Predictions of a model fitted to DFT (not calculations).

CaPd3As2 (C2/m), (20-1) surface | an ML model of the study of adsorption in HSE06 (starting from r²SCAN's structures) | adsorption energy of CO by HSE06 -0.99 eV
amorphous Si21.2Ta9.5La5.9O39.9N23.4 | ML-r2SCAN meta-GGA (remark: a learned potential made the glass) | formation energy -2.29 eV/atom
orthorhombic Cu2ZnSiS4(010)/monoclinic Nb2O5(100) heterointerface | ML-r²SCAN+rVV10 with HSE06 band edges | valence offset (film less substrate) 2.92 eV
low-temperature Mn4Al11 | ML-GGA-PBEsol | predicted band gap 0.00 eV
bilayer WAg2Se4 | ML-r²SCAN+rVV10 (remark: this method failed a lab check) | work of separation 0.280 J/m²
CaCd3Mo9Se13 (Cc), fluorine incorporated on the selenium sublattice | ML-r²SCAN+rVV10 with HSE06 band edges (remark: further charges may be stable) | transition level above valence band (+1/0) 1.13 eV
GeNF (Pmmn), 300 K | ML-r²SCAN+rVV10 | isotopically pure lattice thermal conductivity 35 W/(m K)
Ag2Ga2Se3O (C2), oxygen monovacancy | ML-DD-RSH-CAM (remark: further charges may be stable) | transition level above valence band (0/-1) 1.71 eV
ordered Fe2Ge0.5Si0.5 (P-6m2) | ML-r2SCAN meta-GGA | phonon-limited resistivity at 300 K 28.7 μΩ cm
Mg2AsN3 (Cmc2_1) | ML-r2SCAN meta-GGA | mean lattice thermal conductivity with one isotope of each element at 300 K by the Boltzmann equation in r2SCAN 44 W/(m K)
ScFe5Ga7 (Imm2), (001) surface | ML-r2SCAN meta-GGA | surface energy 1.50 J/m²
Co6CuNi2O12 (P-1), (011) surface | ML-r²SCAN+U | surface energy 1.58 J/m²
P (Cmce), dilute substitutional boron dopant | ML-r²SCAN+rVV10 | heat of solution from its element 0.88 eV
Pb2FCl3 (C2/m) | ML-r²SCAN+rVV10 | shear modulus 10.3 GPa
NiZnAs (Pnma) | ML-GGA-PBEsol | shear modulus 35.3 GPa
SrMg4Zn4HgS10 (I-4m2) | ML-r2SCAN meta-GGA | mean lattice thermal conductivity with one isotope of each element at 300 K by the Boltzmann equation in r2SCAN 2.76 W/(m K)
K9HfZr2F21 (Cm) | ML-r2SCAN meta-GGA | hole mass 42 m_e
amorphous Si21.6Ta9.9Al2.7O53.3N12.5 | ML-r2SCAN meta-GGA (remark: a learned potential made the glass) | predicted gap with tail states 2.73 eV
Cd2P5 (F-43m) | ML-r2SCAN meta-GGA (remark: without LO-TO splitting) | highest zone-center phonon 481 cm⁻¹
Cu3Cd2Si (P4_132) | ML-r2SCAN meta-GGA | bulk modulus 118 GPa
Pb16Hf3Ti12SnO48 (I4mm) | ML-HSE06 hybrid DFT | predicted band gap 3.03 eV
amorphous Ca0.8Nb0.2O1.8N0.2 on GaN | ML-r²SCAN with hybrid band edges (remark: a learned potential made the glass; this method failed a lab check) | electron barrier 1.50 eV
AgFeCdSnS4 (I-4), silver monovacancy, growth conditions giving the lowest defect formation energy | ML-r²SCAN+rVV10 with HSE06 band edges (remark: further charges may be stable) | formation energy with Fermi level in mid gap 0.29 eV
LaPd5Sc (P4/mmm), (112) surface | ML-RPBE | adsorption energy of CO by RPBE -1.43 eV